Estimates from a network trained on simulations for real and hypothetical materials

Compound, Space group, Case, Functional, Remark, Result
Ta3Nb8, C2/m, (010) surface, ML-DFT-r2SCAN, -, work function φ 4.66 eV
melt-quenched amorphous silicon calcium oxynitride (Si0.92Ca0.08O1.326N0.396), -, -, ML-r2SCAN with HSE06's shift, a learned potential made the glass; this method failed a lab check, predicted Tauc gap 5.68 eV
Fm-3m Ar(111) on P6322 SrTa4O11(10-12), -, -, ML-r2SCAN+rVV10, this method failed a lab check, interface separation energy 0.15 J/m²
La2ScGe2, "Immm, orthorhombic", -, ML-DFT-r2SCAN, -, mean linear CTE at 300 K 10.9 ppm/K
In0.875Ga0.125As/Al0.0625Ga0.9375As0.1875Sb0.8125 heterostructure (substrate: GaAs(001)), -, -, ML-HSE06 + spin-orbit coupling, this method failed a lab check, electron barrier from In0.875Ga0.125As into Al0.0625Ga0.9375As0.1875Sb0.8125 0.77 eV
bilayer MnPt2Se4, -, -, ML-r2SCAN+rVV10, this method failed a lab check, separation work 0.429 J/m²
Sr3Fe2MoO9, "C2/m, monoclinic", -, ML-r2SCAN+U and PBEsol+U, -, static k value 57.8
melt-quenched amorphous Al0.42Ta0.32Si0.26Ox, -, -, ML-DFT-HSE06, a learned potential made the glass, predicted electronic gap counting tail states 4.93 eV
Hf, P63/mmc, dilute Bi solute, ML-DFT-r2SCAN, -, solution energy relative to the elemental solute -0.21 eV
C24H22CuN4O4, "P-1, triclinic", O-site vacancy (V_{O}), ML-DD-RSH-CAM, further charges may be stable, transition level ε(-/0) measured from the VBM 4.50 eV
CaUZn2Ge2(11-28) slab, "P63/mmc, hexagonal", -, ML-DFT-r2SCAN, -, work function φ 3.68 eV
Li2Tl2SnTe4, "Fmm2, orthorhombic", -, ML-r2SCAN+rVV10, without LO-TO splitting, highest Γ-point phonon frequency 343 1/cm
BaCu7O12(111) slab, "Im-3, cubic", -, ML-DFT-r2SCAN, -, γ_surf 0.94 J/m²
melt-quenched amorphous Al0.39Ti0.33Hf0.28Ox, -, -, ML-DFT-r2SCAN, a learned potential made the glass, static dielectric constant ε0 17.2
LaNi5(11-20) slab, "P6/mmm, hexagonal", -, ML-DFT-r2SCAN, -, γ_surf 1.87 J/m²
Sr2CaPt2, "P4/mbm, tetragonal", -, ML-DFT-r2SCAN, -, formation energy from the elements -0.78 eV per atom